Estimated by a model fitted to DFT

Task: estimate the surrogate r²SCAN+rVV10 result for fluorite-type NiSi2 (110) deposited on rhombohedral Sb (0001).
Answer: work of separation W_sep 0.68 J/m2

Q: What does surrogate r²SCAN+rVV10 give for P63/mmc CuS(0001) on Fm-3m LiBr(100) (remark: this method failed a lab check: work of separation)?
A: The work of separation W_sep is 0.4 J/m2.